A fitted model's guesses for materials that may not exist

| crystal | space group | system | theory | remark | result |
|---|---|---|---|---|---|
| (11-1) Tb2OS2 surface | P2_1/c | from the bulk band edges | ML-DFT-r2SCAN | 4f levels left out | IP 5.8 eV |
| (011) Sn5O2(SbO4)2 surface | P-1 | from the bulk band edges | ML-DFT-HSE06 | - | IP 5.5 eV |
| bilayer CaHBr | - | - | ML-r2SCAN+rVV10 | this method failed a lab check | work of adhesion 0.28 J/m2 |
| Ta0.6Al0.4O1.8N0.2/4H-SiC heterojunction | - | - | ML-r2SCAN with hybrid band edges | a learned potential made the glass; this method failed a lab check | band offset CBM(Ta0.6Al0.4O1.8N0.2) − CBM(4H-SiC) 0.3 eV |
| silver (Ag) | - | dilute solid solution of aluminum | ML-DFT-r2SCAN | - | solution energy relative to the elemental solute -0.2 eV |
| ordered Ga0.5Al0.5P | P-4m2 | - | ML-r2SCAN+rVV10 | without LO-TO splitting | ω_max(Γ) 446 cm-1 |
| amorphous Al70In16N14 oxynitride with 58% N | - | - | ML-r2SCAN with HSE06's shift | a learned potential made the glass; this method failed a lab check | predicted optical band gap Eg from the Tauc plot 3.2 eV |
| ordered Ta0.5Nb2.5Au | I4/mmm | - | ML-DFT-r2SCAN | - | shear elastic modulus 56 GPa |
| Sr3BeZnI10 | Iba2 | - | ML-r2SCAN+rVV10 | - | lattice contribution to the thermal conductivity at 300 K (directional average, single isotope per element, r2SCAN + BTE) 0.26 W/mK |
| 1L-MoSSe (Se side down)/TiSe2 interface | - | - | ML-r2SCAN+rVV10 | - | unrelaxed work of separation W_sep 0.3 J/m2 |
| LaNaP4O12 | P2_1/c | - | ML-DFT-r2SCAN | - | predicted bandgap 6.2 eV |
| ScFeCo2 | P4/mmm | - | ML-DFT-PBEsol | - | room-temperature resistivity 9 μΩ cm |
| Ca(100) [Fm-3m] deposited on BaSnO3(100) [Pm-3m] | - | - | ML-r2SCAN+rVV10 | this method failed a lab check | interfacial work of separation 3.6 J/m2 |
| Au7Ge8 | P2/m | - | ML-DFT-r2SCAN | - | shear elastic modulus 23 GPa |
| amorphous Hf–Sr–Zr–O (20 at.% Hf, 11.1 at.% Sr, 5.9 at.% Zr and 63 at.% O) | - | - | ML-DFT-r2SCAN | a learned potential made the glass | static dielectric constant ε0 17 |
| amorphous Ti–Ba–O (20.6 at.% Ti, 19 at.% Ba and 60.3 at.% O) | - | - | ML-r2SCAN+rVV10 | a learned potential made the glass | energy of formation -3.3 eV/atom |